Surrogate-model predictions

Formula; Space group; Case; Functional; Remark; Result
monoclinic hafnia; P2₁/c; complex of arsenic replacing hafnium and tantalum replacing hafnium; estimated HSE06 hybrid DFT; -; binding energy of the complex (positive = bound) for Fermi level in the middle of the gap 0.03 eV
alpha-Al2O3; R-3c; Hf on Al's site next to Sn on Al's site; ML-HSE06 hybrid DFT; shallow levels aren't counted; acceptor level (0/-) below E_c 1.03 eV
4H-SiC; P63mc; Au on C's site next to interstitial Si; ML-estimated HSE06 hybrid DFT; shallow levels aren't counted; acceptor level (0/-) above E_v 2.19 eV